ML estimates for materials that may not exist:

## Y2MnTiSe (space group P4/mmm)
ML-r2SCAN results
absorption cross section per unit volume of a small sphere in water from 700 to 1350 nm: 6.40 μm²/μm³

## rhombohedral Ba2MgPt (space group R3m)
ML-r2SCAN+rVV10 results
absorption cross section per unit volume of a small sphere in water from 700 to 1350 nm: 7.71 μm²/μm³

## monoclinic ScZr5Si6 (space group C2/m)
ML-r2SCAN results
absorption cross section per unit volume of a small sphere in water from 700 to 1350 nm: 5.12 μm²/μm³

## tetragonal BaMgCr (space group P4/nmm)
ML-r2SCAN results
absorption cross section per unit volume of a small sphere in water from 700 to 1350 nm: 6.24 μm²/μm³

## tetragonal GaZnPt (space group P4/nmm)
ML-r2SCAN results
absorption cross section per unit volume of a small sphere in water from 700 to 1350 nm: 2.35 μm²/μm³

## monoclinic Ba4Ir3Zn (space group Pm)
ML-r2SCAN results
absorption cross section per unit volume of a small sphere in water from 700 to 1350 nm: 5.14 μm²/μm³

## tetragonal ordered TiSn2.5Si0.5 (space group I4mm)
ML-r2SCAN results
absorption cross section per unit volume of a small sphere in water from 700 to 1350 nm: 3.20 μm²/μm³

## Ca2MgAl3Au8 (space group Ibca)
ML-r2SCAN results
absorption cross section per unit volume of a small sphere in water from 700 to 1350 nm: 3.29 μm²/μm³

## La5AgMg4 (space group P4/mmm)
ML-r2SCAN results
absorption cross section per unit volume of a small sphere in water from 700 to 1350 nm: 5.41 μm²/μm³

## orthorhombic Mg3Au2 (space group Cmcm)
ML-r2SCAN+rVV10 results
absorption cross section per unit volume of a small sphere in water from 700 to 1350 nm: 2.26 μm²/μm³

## Pd3Al (space group I4/mmm)
ML-r2SCAN results
absorption cross section per unit volume of a small sphere in water from 700 to 1350 nm: 4.02 μm²/μm³

## La2Bi3Ga5 (space group Ibam)
ML-r2SCAN results
absorption cross section per unit volume of a small sphere in water from 700 to 1350 nm: 3.66 μm²/μm³

## tetragonal NdCoPO (space group P4/nmm)
ML-r2SCAN results
absorption cross section per unit volume of a small sphere in water from 700 to 1350 nm: 7.72 μm²/μm³

## orthorhombic Mn7AsN7 (space group Cmcm)
ML-r2SCAN results
absorption cross section per unit volume of a small sphere in water from 700 to 1350 nm: 6.00 μm²/μm³

## monoclinic La3PdIn (space group P2_1/m)
ML-r2SCAN results
absorption cross section per unit volume of a small sphere in water from 700 to 1350 nm: 4.92 μm²/μm³

## V3Se (space group P1)
ML-r2SCAN results
absorption cross section per unit volume of a small sphere in water from 700 to 1350 nm: 3.57 μm²/μm³